Estimated by a model fitted to DFT

Crystal & Theory & Remark & W$_{sep}$ [J m-2] \\
\hline
hexagonal Zn (0001) deposited on rhombohedral GeSb$_2$Te$_4$ (0001) & surrogate r²SCAN+rVV10 & this method failed a lab check: work of separation & 0.5 \\
Pbam Y4C5(010) on Fm-3m BaF2(111) & surrogate r²SCAN+rVV10 & this method failed a lab check: work of separation & 1.1 \\
Au (111)/Al$_2$SiO$_5$ (101) & surrogate r²SCAN+rVV10 & this method failed a lab check: a work of adhesion's change between two substrates & 0.4 \\
tetragonal OsAl$_2$ (001) deposited on orthorhombic ThSe$_2$ (100) & surrogate r²SCAN+rVV10 & - & 1 \\
cubic Na (111) deposited on cubic Li (111) & surrogate r²SCAN+rVV10 & - & 0.7 \\
cubic BaF$_2$ (111) deposited on cubic SrO (100) & surrogate r²SCAN+rVV10 & - & 0.5 \\
hexagonal WC (10$\bar{1}$0) deposited on rhombohedral CdCN$_2$ (01$\bar{1}$2) & surrogate r²SCAN+rVV10 & this method failed a lab check: work of separation & 1.1 \\
Cmcm YGe3(010) on Fd-3m Ge(100) & surrogate r²SCAN+rVV10 & this method failed a lab check: work of separation & 2.4 \\
monoclinic Bi$_2$Ti$_4$O$_{11}$ (100) deposited on cubic BaO (100) & surrogate r²SCAN+rVV10 & - & 0.8 \\
Cmce CoGe2(111) on Pm-3m CsPbCl3(110) & surrogate r²SCAN+rVV10 & this method failed a lab check: work of separation & 0.4 \\